Properties predicted by machine learning for known or invented materials (not simulated directly).

Calculations on the interface between largely disordered NiMo and amorphous ZrO₂ with ML-r2SCAN (remark: a learned potential made the glass; this method failed a lab check) yield an effective metal work function of 4.1 eV.